Estimates from a network trained on simulations.

We ran ML-DFT (r2SCAN) on HfTaNbAlGaSi<sub>3</sub> [No. 63] and found that its ε″ (interband, 1.25 eV) is 24.

We ran ML-DFT (r2SCAN) on Zr<sub>3</sub>Au<sub>4</sub> [No. 148] and found that its ε″ (interband, 1.25 eV) is 29.

When V<sub>2</sub>Co<sub>9</sub>Au [No. 123] is calculated with ML-DFT (r2SCAN), the ε″ (interband, 1.25 eV) is 53.

When Mg<sub>12</sub>AgAl<sub>3</sub> [No. 123] is calculated with ML-DFT (r2SCAN), the ε″ (interband, 1.25 eV) is 48.